Surrogate-model predictions

surrogate r2SCAN+rVV10 predicts that BaO(100) deposited on ZnGa2Te4(100) has a work of separation per unit area of 0.32 J/m2.
surrogate r2SCAN+rVV10 gives Sb2Te(0001) deposited on RbLuSe2(0001) (remark: this method failed a lab check: work of separation) a work of separation per unit area of 0.3 J/m2.